Machine-learning estimates, not calculations

The (B_In–Zn_In) defect complex in ZB InP was studied in ML-hybrid DFT (HSE06), where its pairing energy (energy released on pairing) for B_In⁰ + Zn_In⁻ → (B_In-Zn_In)⁻ equals -0.05 eV.
Within surrogate hybrid DFT (HSE06), the (F_O–Fe_i) defect complex in monoclinic HfO2 is found to have a pairing energy (energy released on pairing) for F_O⁺ + Fe_i²⁻ → (F_O-Fe_i)⁻ of 1.05 eV.
Interstitial P (P_i) diffusion in MoS2 in P6_3/mmc (bulk 2H, 1- charge state) was studied in ML-hybrid DFT (HSE06), where its migration barrier equals 0.99 eV.
Within estimated DFT (r2SCAN), Zr migration by the interstitial mechanism in ZnS in F-43m (zinc-blende, charge +2) is found to have a migration barrier of 1.18 eV.
The (Al_O–F_O) defect complex in theta-Al2O3 was studied in surrogate hybrid DFT (HSE06), where its pairing energy (energy released on pairing) for Al_O⁰ + F_O⁺ → (Al_O-F_O)⁺ equals 0.55 eV.
Within estimated hybrid DFT (HSE06), N on C's site next to interstitial Li in 4H-SiC in P63mc (remark: shallow levels aren't counted) is found to have a (0/2+) charge transition level above the VBM of 2.28 eV.
Interstitial C next to interstitial H in zinc-blende GaSb in F-43m was studied in surrogate hybrid DFT (HSE06), where its pairing energy (energy released on pairing) for C_i⁰ + H_i⁻ → (C_i-H_i)⁻ equals 1.49 eV.
Within ML-hybrid DFT (HSE06), the (Ga_Al–Na_Al) defect complex in w-AlN (remark: shallow levels aren't counted) is found to have a (−/0) charge transition level above the VBM of 1.2 eV.
Within ML-DFT (r2SCAN), Ag migration by the interstitial mechanism in HfSiO4 in I41/amd (zircon-type, charge +2) is found to have a migration barrier of 0.29 eV.
Interstitial Ta (Ta_i) diffusion in GaP in F-43m (zinc-blende, neutral charge state) was studied in ML-estimated hybrid DFT (HSE06), where its migration barrier equals 1.74 eV.
Interstitial Pt (Pt_i) diffusion in SnO in P4/nmm (tetragonal, neutral charge state) was studied in surrogate hybrid DFT (HSE06), where its migration barrier equals 0.95 eV.
Zn migration by the interstitial mechanism in Si3N4 in P63/m (β-phase, charge 0) was studied in ML-predicted hybrid DFT (HSE06), where its migration barrier equals 0.14 eV.
Interstitial Ta (Ta_i) diffusion in Ge in Fd-3m (diamond-cubic, 1+ charge state) was studied in ML-predicted DFT (r2SCAN), where its migration barrier equals 1.39 eV.
Within estimated hybrid DFT (HSE06), the (Nb_Ga–F_i) defect complex in beta-Ga2O3 is found to have a pairing energy (energy released on pairing) for neutral pair from neutral constituents of 3.05 eV.
Within estimated hybrid DFT (HSE06), the (Ag_Si–Al_Si) defect complex in diamond cubic Si in Fd-3m is found to have a pairing energy (energy released on pairing) for Fermi energy at the conduction band edge of 0.37 eV.
The (F_O–O_i) defect complex in monoclinic ZrO2 in P2_1/c was studied in surrogate hybrid DFT (HSE06), where its pairing energy (energy released on pairing) for F_O⁺ + O_i⁺ → (F_O-O_i)²⁺ equals -0.15 eV.
Within ML-estimated hybrid DFT (HSE06), the (V_O–Cu_i) defect complex in α-quartz SiO2 is found to have a pairing energy (energy released on pairing) for V_O⁰ + Cu_i⁻ → (V_O-Cu_i)⁻ of 0.89 eV.
Within ML-hybrid DFT (HSE06), C on O's site next to F on O's site in rutile GeO2 in P42/mnm (remark: shallow levels aren't counted) is found to have a (+/3+) charge transition level above the VBM of 1.49 eV.
Ta migration by the interstitial mechanism in Cu2O in Pn-3m (cuprite, charge 0) was studied in ML-DFT (r2SCAN), where its migration barrier equals 1.02 eV.
The (H_i–Ni_i) defect complex in B1 MgO was studied in ML-predicted hybrid DFT (HSE06), where its pairing energy (energy released on pairing) for H_i⁺ + Ni_i⁰ → (H_i-Ni_i)⁺ equals 0.82 eV.
Within estimated hybrid DFT (HSE06), the (Ge_Be–Cr_i) defect complex in wurtzite BeO (remark: shallow levels aren't counted) is found to have a (+/2+) charge transition level above the VBM of 4.11 eV.
Within estimated DFT (r2SCAN), vacancy-assisted diffusion of substitutional Na on B sites in BAs in F-43m (zinc-blende, 3- charge state) is found to have a migration barrier of 3.73 eV.
Within ML-hybrid DFT (HSE06), the (Be_Ca–Co_i) defect complex in fluorite CaF2 (remark: shallow levels aren't counted) is found to have a (3−/2−) charge transition level above the VBM of 9.33 eV.
Within ML-hybrid DFT (HSE06), interstitial Br (Br_i) diffusion in BN in F-43m (zinc-blende, 1+ charge state) is found to have a migration barrier of 2.55 eV.